Machine-learning estimates, not calculations

Calculations on the Si_Ge-Cu_i pair in quartz-type GeO2 with surrogate HSE06 yield a binding energy evaluated at mid-gap of 0.03 eV.

With ML-HSE06, we obtain for the In-on-Zr substitution with C on the O sublattice as its nearest neighbour in monoclinic ZrO2 (P21/c) a binding energy (positive if they attract) (C_O(+4) + In_Zr(-1) → C_O–In_Zr(+3)) of 1.57 eV.

With ML-estimated HSE06, we obtain for the B_Ga-Hf_Ga complex in wurtzite GaN a E_B (neutral) of 0.16 eV.

Calculations on a nearest-neighbor pair of a H interstitial and a Li atom occupying a Hf site in polar orthorhombic HfO2 with surrogate HSE06 yield an energy lowering upon pairing, Li_Hf(-3) + H_i(+1) → Li_Hf–H_i(-2) of 1.48 eV.